Estimates for ideal, clean interfaces

Within estimated r2SCAN+rVV10, a cubic ScPdSb (110)/TiO2 (110) [P4_2/mnm] junction is found to have an ideal work of separation (W_sep) of 1.74 J/m².

P3121 GaPO4(10-12) on F-43m BeS(110) was studied in estimated r2SCAN+rVV10, where its ideal work of separation (W_sep) equals 1.07 J/m².